{"formula": "crystalline TcW in contact with amorphous ZrO₂", "xc": "ML-r2SCAN", "remark": "a learned potential made the glass", "unrelaxed work of separation [J m⁻²]": 2.93}
{"formula": "NiTi on amorphous HfSiO4", "xc": "ML-r2SCAN", "remark": "a learned potential made the glass", "unrelaxed work of separation [J m⁻²]": 2.32}
{"formula": "AlMg in contact with amorphous ZrO₂", "xc": "ML-r2SCAN", "remark": "a learned potential made the glass", "unrelaxed work of separation [J m⁻²]": 2.01}
{"formula": "largely disordered Ir₃V in contact with amorphous Al₂O₃, interfacial oxygen 2 nm⁻²", "xc": "ML-r2SCAN", "remark": "a learned potential made the glass", "unrelaxed work of separation [J m⁻²]": 2.19}
{"formula": "largely disordered Y3Ru on amorphous ZrO2", "xc": "ML-r2SCAN", "remark": "a learned potential made the glass", "unrelaxed work of separation [J m⁻²]": 4.76}
{"formula": "crystalline Ti₃Al in contact with amorphous Al₂O₃", "xc": "ML-r2SCAN", "remark": "a learned potential made the glass", "unrelaxed work of separation [J m⁻²]": 3.59}
{"formula": "Hf₃Si in contact with amorphous Al₂O₃", "xc": "ML-r2SCAN", "remark": "a learned potential made the glass", "unrelaxed work of separation [J m⁻²]": 2.94}
{"formula": "Pt₃Sc in contact with amorphous SiO₂", "xc": "ML-r2SCAN", "remark": "a learned potential made the glass", "unrelaxed work of separation [J m⁻²]": 1.06}
{"formula": "largely disordered Zr₃Pt in contact with amorphous HfO₂", "xc": "ML-r2SCAN", "remark": "a learned potential made the glass", "unrelaxed work of separation [J m⁻²]": 3.89}
{"formula": "Rh₃Ta in contact with amorphous Al₂O₃", "xc": "ML-r2SCAN", "remark": "a learned potential made the glass", "unrelaxed work of separation [J m⁻²]": 1.69}
{"formula": "crystalline Nb₃VN₄ in contact with amorphous Al₂O₃", "xc": "ML-r2SCAN", "remark": "a learned potential made the glass", "unrelaxed work of separation [J m⁻²]": 1.40}
{"formula": "W₃La in contact with amorphous Al₂O₃", "xc": "ML-r2SCAN", "remark": "a learned potential made the glass", "unrelaxed work of separation [J m⁻²]": 2.34}